Calculated results with some random noise added

Calculations on a complex of B at a Ga site and Cu substituting for Ga in zinc-blende GaAs in F-43m with approximate HSE06 yield a transition level below conduction band (0/-1) of 1.18 eV.

Calculations on the nearest-neighbour pair of the Zr_Si substitutional defect and C at a site normally held by O in alpha-quartz SiO2 in P3221 with approximate HSE06 (remark: C_O–Zr_Si(+3) has rearranged away from the named sites; C_O–Zr_Si(+3) may not be converged; C_O–Zr_Si(+2) may not be converged) yield a CBM-referenced depth of ε(+3/+2) of 6.56 eV.